Machine-learning estimates, not calculations

| crystal | method | remark | result |
|---|---|---|---|
| HfTe₂(0001)/Ta₃B₂(111) junction | ML-estimated r²SCAN+rVV10 | - | work of interfacial separation 1.35 J/m² |
| P-6m2 TaN(10-11) on Pnma SrTa2O6(100) | ML-estimated r²SCAN+rVV10 | this method failed a lab check: work of separation | work of interfacial separation 2.41 J/m² |
| LuMg(111)/Fe₄N(111) junction | ML-estimated r²SCAN+rVV10 | - | work of interfacial separation 3.63 J/m² |
| Na(110) on a BaSO₄(100) substrate | ML-estimated r²SCAN+rVV10 | this method failed a lab check: a work of adhesion's change between two substrates | work of separation (WoS) 0.69 J/m² |
| I-42d CuGaS2(101) on Pna21 CdP2(110) | ML-estimated r²SCAN+rVV10 | - | work of interfacial separation 1.12 J/m² |
| TaN(10-11) [P-6m2]/ZrRh₃(100) junction | ML-estimated r²SCAN+rVV10 | - | work of interfacial separation 4.89 J/m² |
| TbAs(100)/InSb(100) junction | ML-estimated r²SCAN+rVV10 | this method failed a lab check: work of separation | work of interfacial separation 0.7 J/m² |
| Pm-3n Nb3Sn(100) on I41/amd ThCl4(001) | ML-estimated r²SCAN+rVV10 | this method failed a lab check: work of separation | work of interfacial separation 0.98 J/m² |
| Pd₃B(110)/Li₃Sb(100) junction | ML-estimated r²SCAN+rVV10 | this method failed a lab check: work of separation | work of interfacial separation 2.15 J/m² |
| P63/mmc MnSb(10-11) on Cmce KO(111) | ML-estimated r²SCAN+rVV10 | this method failed a lab check: work of separation | work of interfacial separation 0.57 J/m² |
| BaZrO₃(100)/Sc₂O₂S(0001) junction | ML-estimated r²SCAN+rVV10 | - | work of interfacial separation 1.36 J/m² |
| V₃B₄(001)/As₂O₅(100) junction | ML-estimated r²SCAN+rVV10 | this method failed a lab check: work of separation | work of interfacial separation 3.77 J/m² |